ML-r²SCAN predicts that HfIn [No. 38] has a free-carrier plasma frequency of 4.12 eV.
ML-r²SCAN predicts that Tm₁₀NiGe₂Pt₇ [No. 55] (remark: 4f levels left out) has an estimated band-gap energy of 0.00 eV.